Machine-learning estimates, not calculations

PaAs₂(001) on a LaRu₂(111) substrate by ML-r2SCAN+rVV10 -> work of separation W_sep 1.99 J m-2